# Surrogate-model predictions (not calculations)

crystal; space group; theory; B0 [GPa]
Ti2OSe2; P-3m1; ML-r2SCAN+rVV10; 56